Surrogate-model predictions

Crystal & Functional & Remark & Ideal work of separation [J/m2] \\
\hline
Ba2Nb5O9(001) (P4/mmm) on AgInSe2(101) (I-42d) & ML-estimated r²SCAN+rVV10 & this method failed a lab check: work of separation & 1.09 \\
VNi3(101) (I4/mmm) on AlSb(110) (F-43m) & ML-estimated r²SCAN+rVV10 & this method failed a lab check: work of separation & 3.29 \\